Machine-learning estimates, not calculations

| compound | theory | remark | work of separation [J/m²] |
|---|---|---|---|
| P-62m TaN(11-20) on F-43m InP(110) | ML-estimated r2SCAN+rVV10 | this method failed a lab check: work of separation | 0.7 |
| Mg(0001) on PdSi(111) (MnP structure) | ML-estimated r2SCAN+rVV10 | this method has passed no lab check, and failed one on pairs that react | 2.1 |
| film of cubic AuZn (111) on monoclinic Cu2GeS3 (010) | ML-estimated r2SCAN+rVV10 | this method failed a lab check: work of separation | 1.3 |
| film of bcc Na (110) on trigonal SrMg2Sb2 (0001) | ML-estimated r2SCAN+rVV10 | this method failed a lab check: work of separation | 0.5 |